Machine-learning estimates, not calculations

* alpha-quartz SiO2 (P3_221), Fe_Si-H_i pair: surrogate HSE binding energy ((Fe_Si-H_i)′′ from Fe_Si′ + H_i′, energy cost of separating the pair) -0.78 eV
* monoclinic ordered Hf0.5Zr0.5O2 (Pc), In_Hf-Si_Hf pair, an ordered alloy: ML-predicted HSE (remark: shallow levels aren't counted) donor level (+1/0) below Ec 4.93 eV